Surrogate-model predictions for possibly hypothetical materials:

compound  symmetry  case  functional  remark  result
monoclinic WTcS<sub>4</sub>  No. 7  -  ML-rev-vdW-DF2  -  ΔH<sub>f</sub> -0.77 eV/atom
amorphous Zr83Al17 oxide  -  -  ML-r²SCAN with HSE06's shift  a learned potential made the glass; this method failed a lab check  estimated E<sub>Tauc</sub> 5.16 eV
double perovskite Sr<sub>2</sub>CaIrO<sub>6</sub>  -  (10-1) surface  ML-r2SCAN  -  γ<sub>surf</sub> 1.26 J/m^2
Cs3Al3As2N4O21  P1  (010) surface, from the bulk band edges  ML-r2SCAN  -  VBM depth below vacuum 6.72 eV
Fm-3m LiI(100) on P42/mnm TiO2(110), fit 4  -  -  ML-r²SCAN+rVV10 with HSE06 band edges  -  barrier height for holes going from LiI to TiO<sub>2</sub> 2.02 eV
rhombohedral Na<sub>24</sub>Ti<sub>7</sub>BO<sub>32</sub>  No. 146  neutral O vacancy defect (VO), O-rich  ML-r2SCAN  -  formation energy -0.19 eV
orthorhombic NbAl<sub>2</sub>  No. 63  -  ML-r2SCAN  -  ΔH<sub>f</sub> -0.38 eV/atom
Ge(111) [Fd-3m] covered by ZrAl<sub>3</sub>(101) [I4/mmm]  -  -  ML-r²SCAN+rVV10  this method failed a lab check  work of separation 2.32 J/m^2
tetragonal SrLu<sub>4</sub>Au<sub>5</sub>  No. 123  -  ML-r2SCAN  -  estimated band-gap energy 0.00 eV
Ir  Fm-3m  dilute Mn solute  ML-r2SCAN  -  enthalpy of dissolution of the solute from its elemental form -0.92 eV
orthorhombic ZnW<sub>2</sub>O<sub>6</sub>  No. 31  -  ML-r²SCAN+U  -  estimated band-gap energy 0.61 eV
Pt3Zn2Cu  Pmmm  (201) surface  ML-r²SCAN+rVV10  -  electron work function 5.08 eV
orthorhombic TaMg<sub>2</sub>Sn<sub>4</sub>  No. 71  (114) surface  ML-PBEsol  -  electron work function 4.07 eV
cubic MgZn<sub>3</sub>S<sub>4</sub>  No. 215  -  ML-HSE06  -  estimated band-gap energy 3.55 eV
triclinic Ca<sub>2</sub>(Te<sub>2</sub>O<sub>5</sub>)(TeO<sub>3</sub>)  No. 2  O interstitial (O<sub>i</sub>)  ML-r²SCAN with HSE06 band edges  further charges may be stable  ε(0/−) − E<sub>v</sub> 1.99 eV
YF<sub>3</sub>(111)–Ru(0001) interface  -  -  ML-r²SCAN+rVV10 with HSE06 band edges  -  electron injection barrier 4.17 eV